Machine-learning estimates, not calculations

compound; symmetry; system; functional; remark; result
wurtzite GaN; -; Li_Ga-Cu_i pair; ML-estimated HSE06; -; charge-conserving binding energy for Li_Ga(-2) + Cu_i(+1) → Li_Ga–Cu_i(-1) 2.32 eV
4H-SiC; -; substitutional ruthenium impurity at the silicon site paired with a substitutional vanadium impurity at the silicon site; estimated HSE06; shallow levels aren't counted; charge-state transition level (1-/2-) referenced to the VBM 2.66 eV
diamond cubic Si; -; Ga substituting for Si next to a Sc atom occupying a Si site; surrogate HSE06; -; binding energy (positive if they attract) (Ga_Si(-1) + Sc_Si(+1) + h⁺ → Ga_Si–Sc_Si(+1)) 1.3 eV
bixbyite In2O3; Ia-3; C_In-Sc_In pair; ML-HSE06; shallow levels aren't counted; (+3/+2) level measured from the valence band maximum 0.12 eV
beta-Si3N4; P63/m; single C interstitial immediately neighbouring Be on the Si sublattice; ML-estimated HSE06; -; energy lowering upon pairing, Be_Si(-2) + C_i(0) → Be_Si–C_i(-2) 0.94 eV
baddeleyite (ZrO2); -; Ca substituting for Zr as a nearest neighbour of a vacancy on the Zr sublattice; ML-estimated HSE06; -; binding energy (positive if they attract) (Ca_Zr(-2) + v_Zr(-4) → Ca_Zr–v_Zr(-6)) -1.05 eV
zinc-blende ZnS; -; Be_Zn bound to a nearest-neighbour Zn vacancy in charge state -2; ML-estimated r2SCAN; -; diffusion barrier 1.53 eV
monoclinic HfO2; -; diffusing N interstitials in the +3 charge state; ML-estimated r2SCAN; -; migration barrier 1.91 eV